Surrogate-model predictions

A Ge-on-Si substitution next to an Ag-on-Si substitution in alpha-quartz SiO2 was studied in ML-predicted HSE, where its pairing energy for neutral defects (isolated defects minus complex) equals 0.28 eV.
Within ML-HSE, a N self-interstitial next to a F-on-N substitution in alpha-GaN is found to have a pairing energy for F_N²⁺ + N_i¹⁻ ⇌ (F_N-N_i)¹⁺ (isolated defects minus complex) of 3.03 eV.
Within surrogate HSE, antisite W on the Se sublattice next to a Ga-on-W substitution in 2H-WSe2 (space group P63/mmc) is found to have a pairing energy for Ga_W⁰ + W_Se⁰ ⇌ (Ga_W-W_Se)⁰ (isolated defects minus complex) of 0.4 eV.
A Ta-on-W substitution next to a Sr-on-W substitution in 2H-WS2 (space group P63/mmc) was studied in surrogate HSE, where its pairing energy for Sr_W²⁻ + Ta_W¹⁻ ⇌ (Sr_W-Ta_W)³⁻ (isolated defects minus complex) equals -1.03 eV.